Estimated by a model fitted to DFT

Within ML-HSE06, the complex formed by a substitutional La impurity at the Zr site and a substitutional In impurity at the Zr site in baddeleyite (zirconia) is found to have a pair binding energy (In_Zr• + La_Zr× → (In_Zr-La_Zr)•, isolated defects minus complex) of 1.27 eV.
The complex formed by a substitutional Ba impurity at the B site and a substitutional Al impurity at the B site in cubic boron nitride was studied in estimated HSE06, where its pair binding energy (Al_B× + Ba_B• → (Al_B-Ba_B)•, isolated defects minus complex) equals 0.49 eV.